Surrogate-model predictions for materials that may not exist (not simulated directly).

tetragonal Ta$_{3}$BC$_{2}$N (space group P4$_{2}$/m) by ML-r²SCAN => Re ε$_{r}$ at 633 nm wavelength -2